At the ML-r²SCAN+rVV10 level, LiBa3US6 in P-1, triclinic shows a shear modulus G of 23.5 GPa.
At the ML-r²SCAN+rVV10 level, AgHg2GaS4 in I-42m, tetragonal shows a shear modulus G of 15.6 GPa.
At the ML-r2SCAN meta-GGA level, TcInMo2 in P63/mmc, hexagonal shows a shear modulus G of 74 GPa.
According to ML-r²SCAN+rVV10, Sb2SiO5 in Cmc21, orthorhombic has a shear modulus G of 37.6 GPa.
According to ML-r²SCAN+rVV10, K3Ag3Pd3Se2S4 in I4/mmm, tetragonal has a shear modulus G of 15.6 GPa.
At the ML-r²SCAN+rVV10 level, CsNa2Sn9As3 in Cm, monoclinic shows a shear modulus G of 15.8 GPa.
According to ML-r²SCAN+rVV10, Ba4SnTe5 in R-3m, rhombohedral has a shear modulus G of 18.6 GPa.
At the ML-r2SCAN meta-GGA level, MgPt3Zn2 in P4/mmm, tetragonal shows a shear modulus G of 72 GPa.
According to ML-r2SCAN meta-GGA, Mg9VSi9Pt7Rh in Pc, monoclinic has a shear modulus G of 56 GPa.
At the ML-r2SCAN meta-GGA level, Cr4Ga3Fe in C2/m, monoclinic shows a shear modulus G of 65 GPa.
According to ML-r²SCAN+rVV10, Ga4Bi12Te21Se3 in P-3m1, trigonal has a shear modulus G of 15.7 GPa.
According to ML-r2SCAN meta-GGA, RbCuIn2 in P4/mmm, tetragonal has a shear modulus G of 11.9 GPa.
At the ML-r2SCAN meta-GGA level, WPt6Ga in P4/mmm, tetragonal shows a shear modulus G of 82 GPa.
According to ML-r2SCAN meta-GGA, BaHgPt in P63/mmc has a shear modulus G of 19.5 GPa.
According to ML-DFT (PBEsol), Ta2TiNb2Sb2As2 in P4/mmm, tetragonal has a shear modulus G of 61 GPa.
According to ML-r2SCAN meta-GGA, K5Hg3F12 in P-62m, hexagonal has a shear modulus G of 14.9 GPa.
According to ML-r²SCAN+rVV10, Cs5SiP3 in Pnma, orthorhombic has a shear modulus G of 8.7 GPa.
According to ML-r2SCAN meta-GGA, La2YGa4NiIr4 in Pc, monoclinic has a shear modulus G of 34.2 GPa.
According to ML-r2SCAN meta-GGA, HfPd4 in I4/m, tetragonal has a shear modulus G of 68 GPa.
According to ML-r2SCAN meta-GGA, Sc3RhO6 in R-3 has a shear modulus G of 74 GPa.
According to ML-r2SCAN meta-GGA, Ti2Ni9Ge2Ir9Pd2 in P4/mmm has a shear modulus G of 116 GPa.
According to ML-r2SCAN meta-GGA, La7Mg2N8 in P63/mmc, hexagonal has a shear modulus G of 57 GPa.
At the ML-r2SCAN meta-GGA level, Pt2Ge5 in C2/c, monoclinic shows a shear modulus G of 47.3 GPa.
According to ML-r²SCAN+rVV10, Hg5TeSeO3 in P-3m1, trigonal has a shear modulus G of 9.3 GPa.
At the ML-DFT (PBEsol) level, Re2RhZn2 in I4/mmm shows a shear modulus G of 107 GPa.
At the ML-r2SCAN meta-GGA level, MnSn7Nb8O28 in C2, monoclinic shows a shear modulus G of 33.4 GPa.
According to ML-r2SCAN meta-GGA, La2Fe2O5 in Cmc21, orthorhombic has a shear modulus G of 45.2 GPa.
According to ML-r²SCAN+rVV10, Zr6ScAlO2 in Im-3m, cubic has a shear modulus G of 59 GPa.
At the ML-r2SCAN meta-GGA level, Ca3Pa2Zn24Pt16Rh20 in R-3 shows a shear modulus G of 57 GPa.
At the ML-r2SCAN meta-GGA level, Zn4B6O12S in I-43m, cubic shows a shear modulus G of 93 GPa.
At the ML-r2SCAN meta-GGA level, Si23CSe48 in C2, monoclinic shows a shear modulus G of 8.0 GPa.
At the ML-r2SCAN meta-GGA level, La4Ca3Au2 in P-3m1 shows a shear modulus G of 12.1 GPa.